Estimates for ideal, clean interfaces

[ML-r2SCAN+rVV10] Cu6Sn5(110) [C2/c]/Ni3P(101) [I-4] interface: work of separation W_sep = 2.34 J/m2
[ML-r2SCAN+rVV10] Ni2Si(001) [Pnma]/Ni2B(211) [I4/mcm] interface: work of separation W_sep = 3.91 J/m2
[ML-r2SCAN+rVV10] film of K(110) on ilmenite-structured MgTiO3(0001) (remark: this method failed a lab check: a work of adhesion's change between two substrates): work of separation W_sep = 1.04 J/m2
[ML-r2SCAN+rVV10] CaCl2(110) [Pnnm]/Li2Te(111) [Fm-3m] interface: work of separation W_sep = 0.28 J/m2
[ML-r2SCAN+rVV10] Pnma BeAl2O4(010) on F-43m LuNiSb(110): work of separation W_sep = 1.1 J/m2
[ML-r2SCAN+rVV10] R-3m KLuS2(10-14) on F-43m CdSe(110): work of separation W_sep = 0.54 J/m2
[ML-r2SCAN+rVV10] Im-3m Ta(110) on Pbcn AlTaO4(010) (remark: this method failed a lab check: work of separation): work of separation W_sep = 2.12 J/m2
[ML-r2SCAN+rVV10] Ti2AlN(0001) [P63/mmc]/Cs2PbCl6(110) [Fm-3m] interface (remark: this method failed a lab check: work of separation): work of separation W_sep = 2.74 J/m2
[ML-r2SCAN+rVV10] Ru5Si3(010) [Pbam]/HoMg(100) [Pm-3m] interface: work of separation W_sep = 3.78 J/m2
[ML-r2SCAN+rVV10] I41/amd Sn(110) on P63/mmc Ta4AlC3(0001): work of separation W_sep = 3.06 J/m2
[ML-r2SCAN+rVV10] TiAl(110) [P4/mmm]/CoSn(10-10) [P6/mmm] interface: work of separation W_sep = 3.11 J/m2
[ML-r2SCAN+rVV10] LiPb(10-11) [R-3m]/NdZn(100) [Pm-3m] interface: work of separation W_sep = 2.09 J/m2